Values estimated by a neural network for real and hypothetical materials (not calculations).

We ran ML-r2SCAN+rVV10 on InK6Te4F (P6_3mc, No. 186) and found that its effective mass of holes is 2.16 m_0.